{"formula": "SnGaCa2As", "sg": "P21/m, #11", "xc": "ML-hybrid DFT (HSE06)", "predicted band gap with spin-orbit coupling [eV]": 0.14}
{"formula": "NiTi2Zn", "sg": "I4/mmm", "xc": "ML-DFT (r2SCAN)", "predicted band gap with spin-orbit coupling [eV]": 0.01}